Surrogate-model predictions

Crystal; Symmetry; Case; Method; Result
GaAs; -; N–Sr complex (N_i–Sr_Ga); surrogate HSE06; binding energy (positive if they attract) (between neutral defects) 0.99 eV
HfZrO4; Pc; S on O's site next to Si on Zr's site, an ordered alloy; estimated HSE06; binding energy (positive if they attract) (S_O(+2) + Si_Zr(0) → S_O–Si_Zr(+2)) 1.99 eV
cubic Sc2O3; Ia-3; Y on Sc's site next to Zr on Sc's site; ML-HSE06; binding energy (positive if they attract) (between neutral defects) 0.12 eV
baddeleyite (ZrO2); -; Ta–In complex (Ta_Zr–In_Zr); ML-estimated HSE06; binding energy (positive if they attract) (In_Zr(-1) + Ta_Zr(+1) → In_Zr–Ta_Zr(0)) 0.28 eV
Si; -; Li–Te complex (Li_i–Te_Si); estimated HSE06; binding energy (positive if they attract) (between neutral defects) 0.43 eV
2H-WS2; P63/mmc; Nb–Ga complex (Nb_W–Ga_W); surrogate HSE06; binding energy (positive if they attract) (between neutral defects) 0.13 eV
MgO; Fm-3m; Sc on Mg's site next to interstitial Ni; estimated HSE06; binding energy (positive if they attract) (Sc_Mg(+1) + Ni_i(+1) → Sc_Mg–Ni_i(+2)) -0.46 eV
LiTaO3; R3c; Ag_i migration, rhombohedral, charge state 0; estimated r²SCAN; migration barrier 1.27 eV
corundum (Al2O3); -; Y–Mo complex (Y_Al–Mo_Al); ML-predicted HSE06; binding energy (positive if they attract) (Mo_Al(0) + Y_Al(0) → Mo_Al–Y_Al(0)) 0.19 eV
ZnO; -; Mg–As complex (Mg_Zn–As_Zn); estimated HSE06; binding energy (positive if they attract) (As_Zn(+3) + Mg_Zn(0) → As_Zn–Mg_Zn(+3)) -0.04 eV
SnO2; P42/mnm; Cr_i migration, rutile, charge state +6; ML-predicted HSE06; migration barrier 1.07 eV
2H-WSe2; P63/mmc; Fe on W's site next to Lu on W's site; surrogate HSE06; binding energy (positive if they attract) (Fe_W(0) + Lu_W(-1) → Fe_W–Lu_W(-1)) 0.17 eV